Surrogate-model predictions

ML-estimated HSE06 run on α-Al2O3 [R-3c], complex of Cl replacing an O atom and interstitial F (remark: shallow levels aren't counted) finished: transition level below conduction band (+2/+1) = 7.52 eV
ML-HSE06 run on polar orthorhombic HfO2, Fe_Hf-Sn_Hf pair finished: binding energy for all-neutral constituents = 0.09 eV
ML-estimated HSE06 run on 3C-SiC [F-43m], extra Si atom between lattice sites next to the W-on-Si substitution (remark: shallow levels aren't counted) finished: E(+2/+1) − E_VBM = 1.32 eV
surrogate HSE06 run on quartz (SiO2) [P3221], B on Si's site next to Zn on Si's site (remark: shallow levels aren't counted) finished: -1/-2 thermodynamic level (from VBM) = 3.15 eV
ML-HSE06 run on silicon, H substituting for Si next to Sb substituting for Si finished: binding energy (positive if they attract) (H_Si(-1) + Sb_Si(+1) + e⁻ → H_Si–Sb_Si(-1)) = 0.97 eV
ML-estimated HSE06 run on wurtzite GaN, nearest-neighbor pair of zinc replacing a gallium atom and tantalum in place of one gallium atom finished: binding energy (positive if they attract) (Ta_Ga(+1) + Zn_Ga(-1) → Ta_Ga–Zn_Ga(0)) = 0.65 eV
ML-estimated HSE06 run on β-Ga2O3, Li substituting for Ga with one P atom in place of a host O atom as its nearest neighbour (remark: shallow levels aren't counted) finished: transition level above valence band (+5/+3) = 1.69 eV